Machine-learning estimates, not calculations

estimated r2SCAN+rVV10 run on P-6m2 NbN(10-12) on Pnma LaAsTe(001) (remark: this method failed a lab check: work of separation) finished: work of separation = 2.14 J/m²
estimated r2SCAN+rVV10 run on chalcopyrite CuAlTe2(001) deposited on hexagonal SrCuAs(10-10) finished: work of separation = 1.21 J/m²
estimated r2SCAN+rVV10 run on cementite-type Cr3C(001) deposited on hexagonal Be(10-11) finished: work of separation = 5.01 J/m²
estimated r2SCAN+rVV10 run on cubic LuRh2(100) deposited on orthorhombic ZnGeN2(010) (remark: this method failed a lab check: work of separation) finished: work of separation = 3.04 J/m²